Machine-learning estimates, not calculations

ML-r2SCAN+rVV10 predicts that P4/nmm HfSiS(001) on Pnma Pt2Ge3(201) has a work of separation of 0.61 J/m².

ML-r2SCAN+rVV10 predicts that the TbAs(100)/ZrCl2(0001) interface (remark: this method failed a lab check: work of separation) has a work of separation of 0.34 J/m².

ML-r2SCAN+rVV10 predicts that the TiAl(101)/KAlF4(102) interface (remark: this method failed a lab check: work of separation) has a work of separation of 0.6 J/m².

ML-r2SCAN+rVV10 gives the MoP2(021)/TbTe(100) interface a work of separation of 1.55 J/m².

ML-r2SCAN+rVV10 predicts that the Pt2Si(101)/Co2MnSi(111) interface has a work of separation of 4.42 J/m².

ML-r2SCAN+rVV10 gives Cu(111) on C-ended Ti3AlC(111) (antiperovskite structure) (remark: this method has passed no lab check, and failed one on pairs that react) a work of separation of 3.35 J/m².

ML-r2SCAN+rVV10 gives the Pt(111)/MgGeN2(100) interface (remark: this method failed a lab check: work of separation) a work of separation of 2.51 J/m².

ML-r2SCAN+rVV10 predicts that P213 RhSi(110) on F-43m InP(110) (remark: this method failed a lab check: work of separation) has a work of separation of 1.43 J/m².

ML-r2SCAN+rVV10 predicts that R-3m RbLaS2(0001) on R-3c Fe2O3(0001) has a work of separation of 0.6 J/m².

ML-r2SCAN+rVV10 predicts that the Pd3Sn(111)/CsS(010) interface (remark: this method failed a lab check: work of separation) has a work of separation of 0.83 J/m².

ML-r2SCAN+rVV10 gives the RuSb2(110)/BaCl2(001) interface a work of separation of 0.33 J/m².

ML-r2SCAN+rVV10 predicts that the ScPt(110)/CuScS2(11-20) interface (remark: this method failed a lab check: work of separation) has a work of separation of 1.38 J/m².